Rough figures, taken from calculations and perturbed at random.

If approximate DFT (r2SCAN) is used for the P_N–Cd_Ga complex in gallium(III) nitride (remark: Cd_Ga–P_N can rearrange into a lower defect), the resulting Eb for Cd_Ga^× + P_N^× ⇌ (Cd_Ga-P_N)^× (energy cost of separating the pair) is 0.57 eV.
For the P_Si–N_O complex in zircon-type hafnium orthosilicate, the Eb for N_O^× + P_Si^• ⇌ (N_O-P_Si)^• (energy cost of separating the pair) expected from approximate DFT (r2SCAN) is about 0.27 eV.
With the approximate hybrid DFT (HSE06) functional, the Eb for EF at the VBM (energy cost of separating the pair) for B on Si's site next to N on O's site in Si2N2O (Cmc21) works out to about 1.40 eV.
In the case of the Vac_W–Mo_W complex in tungstenite (tungsten disulphide) (P6_3/mmc), the Eb for Mo_W^× + Vac_W′′ ⇌ (Mo_W-Vac_W)′′ (energy cost of separating the pair) from approximate hybrid DFT (HSE06) is 0.01 eV.
Property: Eb for C_Si^× + Cl_C^• ⇌ (C_Si-Cl_C)^• (energy cost of separating the pair); system: the Cl_C–C_Si complex in 4H-silicon carbide (P6_3mc) (remark: C_Si–Cl_C can rearrange into a lower defect); approximate DFT (r2SCAN) value: about 2.58 eV.
The Eb for Al_Hf′ + Vac_O^× ⇌ (Al_Hf-Vac_O)′ (energy cost of separating the pair) that approximate PBE0 assigns to the Vac_O–Al_Hf complex in o-hafnium dioxide (Pca2_1) is about -0.06 eV.
